monoclinic In4K3GeBiTe3 (space group No. 12) was studied in ML-HSE06+D3, where its heat of formation equals -0.54 eV/atom.
Within ML-r²SCAN, the (001) tetragonal FeMnN2 surface (space group No. 115) is found to have a work function of 4.63 eV.